## YCo3F12 [P-1], temp. 300 K
ML-r²SCAN results
median relaxation time of heat-carrying phonons: 2.27 ps

## ZnAlCrS4 [Imma]
ML-r²SCAN+rVV10 results
F_vib(200 K): 35.6 meV per atom

## non-crystalline aluminum indium phosphorus germanium oxide (Al0.48In0.21P0.2Ge0.11O1.755)
ML-r²SCAN with HSE06's shift results
remark: a learned potential made the glass; this method failed a lab check
refractive index (633 nm): 1.708

## YAg(SO4)2 [R-3]
ML-r²SCAN results
C12: 43 GPa

## YHo3Se6 [P21/m]
ML-r²SCAN results
remark: 4f levels left out
band gap pressure coefficient: -46 meV/GPa

## KSr2Ni2BiPt2 [C2/c]
ML-r²SCAN+rVV10 results
ω_p,max: 3.12 eV

## La2NiPtGa4 [Amm2]
ML-r²SCAN results
Debye temperature (Θ_D): 247 K

## P2GeSe4 [P-1], temp. 300 K
ML-r²SCAN results
heat-carrier mean free path (median): 15.0 nm